# A fitted model's guesses for materials that may not exist (not calculations)

When the Ti5Ge3/4H-SiC (000-1) interface is calculated with ML-r2SCAN with HSE06 band edges (remark: this method failed a lab check), the electron barrier is 1.28 eV.